Approximate values from a learned model for known or invented materials (not simulated directly)

We ran ML-r2SCAN+rVV10 on Ga4SnSb2Te [P-1] and found that its elastic constant C13 is 30 GPa.
We ran ML-r2SCAN on Lu9Si2Ag9SnS24 [R-3m] and found that its elastic constant C13 is 47 GPa.
When NaSc4SiTe5 [C2/m] is calculated with ML-r2SCAN, the elastic constant C13 is 24 GPa.
We ran ML-r2SCAN on Sr2Al10Fe7Pd3 [P-421m] and found that its elastic constant C13 is 51 GPa.
We ran ML-r2SCAN+U on Li4Mg4Tc3MoF24 [P21] and found that its elastic constant C13 is 46 GPa.
When Hf8In2Ir [C2/m] is calculated with ML-r2SCAN, the elastic constant C13 is 79 GPa.
When CaMnW2O8 [R-3] is calculated with ML-r2SCAN+U, the elastic constant C13 is 47 GPa.
We ran ML-r2SCAN on RbCa2IO6 [Pnnm] and found that its elastic constant C13 is 46 GPa.
We ran ML-r2SCAN on HgTiO3 [I4/mcm] and found that its elastic constant C13 is 145 GPa.
When Ba5La2P6 [Pbam] is calculated with ML-r2SCAN+rVV10, the elastic constant C13 is 27 GPa.
When Cs3Lu2Br9 [P63/mmc] is calculated with ML-r2SCAN+U+rVV10, the elastic constant C13 is 7 GPa.
We ran ML-r2SCAN on Nb3Ga4Ag2W3C4 [C2/c] and found that its elastic constant C13 is 126 GPa.
When MoPbB4 [Immm] is calculated with ML-r2SCAN, the elastic constant C13 is 58 GPa.
We ran ML-r2SCAN on BaPd(ClO3)4 [C2] and found that its elastic constant C13 is 13 GPa.
We ran ML-r2SCAN on Mg5Np3Ta3Cr [P4/mmm] and found that its elastic constant C13 is 44 GPa.
When Y4IrIn2 [C2/m] is calculated with ML-r2SCAN, the elastic constant C13 is 46 GPa.